1. VAlO4 in C2/c: ML-r2SCAN meta-GGA volume 11.9 Å³/atom
2. monoclinic Y$_{3}$Zn$_{2}$Ga$_{4}$ in C2/m: ML-r2SCAN meta-GGA interband ε2 (1.5 eV) 20.0